Neural-network predictions for possibly hypothetical materials (not simulated directly):

When Cs2NaAlH6 in P-3m1 is calculated with ML-HSE, the predicted band gap is 3.60 eV.
We ran ML-HSE on Rb$_{6}$TeF$_{12}$ in R$\bar{3}$, No. 148 and found that its predicted band gap is 4.83 eV.
We ran ML-HSE on RbAg$_{2}$FI$_{2}$ in P422, No. 89 and found that its predicted band gap is 2.78 eV.
We ran ML-HSE on AlWN$_{3}$ in Pna2$_{1}$, No. 33 and found that its predicted band gap is 2.37 eV.
When CsAlH2 in Cmcm is calculated with ML-evGW0, the predicted band gap is 2.17 eV.
We ran ML-HSE on C$_{13}$H$_{15}$NO$_{2}$ in P$\bar{1}$, No. 2 and found that its predicted band gap is 3.98 eV.
We ran ML-HSE on V$_{4}$Mo$_{3}$Ru in Pmmm, No. 47 and found that its predicted band gap is 0.00 eV.
We ran ML-G0W0 with spin-orbit coupling on C$_{4}$H$_{7}$GaO$_{8}$ in P2$_{1}$/m, No. 11 and found that its predicted band gap is 8.59 eV.
We ran ML-HSE on MgZn$_{2}$SeS$_{2}$ in Cc, No. 9 and found that its predicted band gap is 3.37 eV.
When SrBeI4 in Pnma is calculated with ML-HSE, the predicted band gap is 4.56 eV.
We ran ML-HSE on AgLiGa$_{2}$Se$_{4}$ in I$\bar{4}$2m, No. 121 and found that its predicted band gap is 1.65 eV.
We ran ML-HSE on Sr$_{3}$SnSbI$_{2}$Cl$_{3}$ in Fddd, No. 70 and found that its predicted band gap is 1.30 eV.